Tl2ZrSe3 in C2/m, (10-1) surface / ML-r2SCAN+rVV10 / surface formation energy 0.34 J m⁻²
NaNb$_{0.5}$Ta$_{0.5}$O$_3$/potassium niobate grown on BaHf$_{0.5}$Sn$_{0.5}$O$_3$(001) / an ML model of a dielectric-dependent hybrid + spin-orbit coupling (remark: this method failed a lab check) / CBM of KNbO$_3$ relative to NaTa$_{0.5}$Nb$_{0.5}$O$_3$ -0.51 eV
BaLiSb in No. 194 / ML-r2SCAN+rVV10 / effective mass of electrons 0.43 mₑ
LiTa$_4$O$_8$ in No. 8 / ML-r2SCAN / G 94 GPa
crystalline Ti$_3$AlC$_4$/a-HfO$_2$ interface / ML-r2SCAN (remark: a learned potential made the glass) / ideal work of separation with unrelaxed surfaces 3.55 J m⁻²
yttrium orthosilicate (10$\bar{1}$) grown on gold(111) / ML-r2SCAN+rVV10 (remark: this method failed a lab check) / W$_{sep}$ 0.84 J m⁻²
C$_8$H$_{24}$Pd$_6$BiN$_2$CsS$_{12}$ in No. 148 / ML-r2SCAN+rVV10 / effective mass of holes 6.6 mₑ
BaAlSi$_2$ in No. 63 / ML-r2SCAN / G 35.8 GPa
Zr$_4$CrSi$_4$Mo$_3$ in No. 5 / ML-r2SCAN / E$_{form}$ -0.65 eV per atom
RaGeO3 in P63/mmc, Ra migration by the interstitial mechanism, charge: 2, path: the easiest / ML-r2SCAN on a learned potential's paths / barrier height for migration 0.71 eV
a-W$_{0.6}$Hf$_{0.4}$O$_{2.6}$ / ML-r2SCAN+rVV10 (remark: a learned potential made the glass) / Young's modulus E 54 GPa
C$_{19}$H$_{17}$NO$_3$ in No. 9 / ML-r2SCAN+rVV10 / bulk modulus 12.5 GPa
KHg$_4$Sb$_3$O$_{12}$ in No. 146 / ML-HSE06 / electronic contribution to the dielectric constant 4.29
Fm-3m Al(111) on P6/mmm TaB2(0001), fit 4 / ML-r2SCAN+rVV10 (remark: this method failed a lab check) / W$_{sep}$ 4.10 J m⁻²
Fm-3m TiN(100) on C2/m Al2O3(100) / ML-r2SCAN+rVV10 with HSE06 band edges (remark: this method failed a lab check) / φ$_{Bn}$ 1.52 eV
a-Ge$_{40}$Sb$_4$Se$_{56}$ / ML-r2SCAN+D3 (remark: a learned potential made the glass) / estimated bandgap without tail states 1.57 eV